{"compound": "Ti6CuNiO16", "space_group": "P-1", "method": "ML-r²SCAN+U shifted to the HSE06 gap", "birefringence at 589 nm": 0.66}
{"compound": "monoclinic ordered Cd0.5Hg0.5CuI4", "space_group": "P21/c", "method": "ML-r²SCAN+rVV10 shifted to the HSE06 gap", "birefringence at 589 nm": 0.68}
{"compound": "trigonal PbPuZrO6", "space_group": "P-31c", "method": "ML-r²SCAN shifted to the HSE06 gap", "birefringence at 589 nm": 0.139}
{"compound": "monoclinic Tl2BaHfS4", "space_group": "P2/m", "method": "ML-r²SCAN+rVV10 shifted to the HSE06 gap", "birefringence at 589 nm": 0.225}
{"compound": "triclinic Tl18H14I4O6Zn", "space_group": "P-1", "method": "ML-r²SCAN+rVV10 shifted to the HSE06 gap", "birefringence at 589 nm": 0.140}
{"compound": "monoclinic Bi2Ta2O7F2", "space_group": "C2/m", "method": "ML-r²SCAN shifted to the HSE06 gap", "birefringence at 589 nm": 0.099}
{"compound": "orthorhombic RuTeS", "space_group": "Fdd2", "method": "ML-r²SCAN shifted to the HSE06 gap", "birefringence at 589 nm": 0.76}
{"compound": "tetragonal Na2MgB4N4H20", "space_group": "I41/a", "method": "ML-r²SCAN shifted to the HSE06 gap", "birefringence at 589 nm": 0.0058}